{"formula": "cubic Si (100)/tetragonal SrHCl (001) heterointerface", "xc": "ML-r2SCAN+rVV10 with HSE06 band edges", "valence offset (film less substrate) [eV]": 2.33}
{"formula": "Pnnm OsSb2(010) on F-43m GaAs(111)B", "xc": "ML-r2SCAN+rVV10 with HSE06 band edges", "valence offset (film less substrate) [eV]": -0.43}
{"formula": "tetragonal Rb2HgO2 (001)/cubic Si (100) heterointerface", "xc": "ML-r2SCAN+rVV10 with HSE06 band edges", "valence offset (film less substrate) [eV]": -0.26}
{"formula": "hexagonal YCuO2 (10-10)/hexagonal MgO (11-20) heterointerface", "xc": "ML-r2SCAN+rVV10 with HSE06 band edges", "valence offset (film less substrate) [eV]": 1.65}
{"formula": "tetragonal HfO2 (001)/cubic KCl (100) heterointerface, lattice match 2", "xc": "ML-r2SCAN+rVV10 with HSE06 band edges", "valence offset (film less substrate) [eV]": -0.79}
{"formula": "Pnma SnSe(100) on Fm-3m KBr(100)", "xc": "ML-r2SCAN+rVV10 with HSE06 band edges", "valence offset (film less substrate) [eV]": 2.20}
{"formula": "β-In2S3 (001)/monoclinic Lu2SiO5 (10-1) heterointerface", "xc": "ML-r2SCAN+rVV10 with HSE06 band edges", "valence offset (film less substrate) [eV]": 1.68}
{"formula": "P63mc CdS(11-20) on Pnma SrCO3(001)", "xc": "ML-r2SCAN+rVV10 with HSE06 band edges", "valence offset (film less substrate) [eV]": 0.78}
{"formula": "orthorhombic perovskite NaMgF3 (010)/rhombohedral MgAl2Se4 (0001) heterointerface", "xc": "ML-r2SCAN+rVV10 with HSE06 band edges", "valence offset (film less substrate) [eV]": -4.21}
{"formula": "trigonal SiO2 (10-10)/orthorhombic CaMnO3 (010) heterointerface", "xc": "ML-r2SCAN+rVV10 with HSE06 band edges", "valence offset (film less substrate) [eV]": -1.14}
{"formula": "4H SiC (10-10)/cubic BaSnO3 (100) heterointerface, lattice match 3", "xc": "ML-r2SCAN+rVV10 with HSE06 band edges", "valence offset (film less substrate) [eV]": 1.72}
{"formula": "P4/nmm BaHCl(001) on Pnma Sr3SiO(010)", "xc": "ML-r2SCAN+rVV10 with HSE06 band edges", "valence offset (film less substrate) [eV]": -4.26}
{"formula": "rhombohedral Ba2NF (10-14)/chalcopyrite CuInTe2 (001) heterointerface", "xc": "ML-r2SCAN+rVV10 with HSE06 band edges", "valence offset (film less substrate) [eV]": -0.41}
{"formula": "rhombohedral Sr2NBr (0001)/tetragonal CdSiAs2 (110) heterointerface", "xc": "ML-r2SCAN+rVV10 with HSE06 band edges", "valence offset (film less substrate) [eV]": -0.72}
{"formula": "rhombohedral CuAlO2 (01-12)/monoclinic Pb2O3 (100) heterointerface", "xc": "ML-r2SCAN+rVV10 with HSE06 band edges", "valence offset (film less substrate) [eV]": 0.61}
{"formula": "cubic C (111)/α-SeO2 (100) heterointerface", "xc": "ML-r2SCAN+rVV10 with HSE06 band edges", "valence offset (film less substrate) [eV]": 0.57}
{"formula": "cubic Li2S (110)/orthorhombic Sb2Se3 (101) heterointerface, lattice match 2", "xc": "ML-r2SCAN+rVV10 with HSE06 band edges", "valence offset (film less substrate) [eV]": -0.53}
{"formula": "P63/mmc InGaO3(11-20) on I41/amd HfSiO4(110)", "xc": "ML-r2SCAN+rVV10 with HSE06 band edges", "valence offset (film less substrate) [eV]": 0.63}
{"formula": "orthorhombic ScAlN2 (010) [wurtzite (10-10)]/cubic ZnS (111)A heterointerface", "xc": "ML-r2SCAN+rVV10 with HSE06 band edges", "valence offset (film less substrate) [eV]": -0.20}
{"formula": "hexagonal MoS2 (0001)/tetragonal BaO2 (110) heterointerface, lattice match 4", "xc": "ML-r2SCAN+rVV10 with HSE06 band edges", "valence offset (film less substrate) [eV]": 0.03}
{"formula": "tetragonal Bi2O2Te (101)/cubic NaCl (110) heterointerface", "xc": "ML-r2SCAN+rVV10 with HSE06 band edges", "valence offset (film less substrate) [eV]": 3.11}
{"formula": "Fddd RuAl2(001) on P42/mnm SnO2(100)", "xc": "ML-r2SCAN+rVV10 with HSE06 band edges", "valence offset (film less substrate) [eV]": 3.65}
{"formula": "SiO2 (101) [P41212]/trigonal Pd3P2S8 (0001) heterointerface", "xc": "ML-r2SCAN+rVV10 with HSE06 band edges", "valence offset (film less substrate) [eV]": -2.38}
{"formula": "antiperovskite K3AuO (110)/monoclinic Ga2O3 (100) heterointerface", "xc": "ML-r2SCAN+rVV10 with HSE06 band edges", "valence offset (film less substrate) [eV]": 3.43}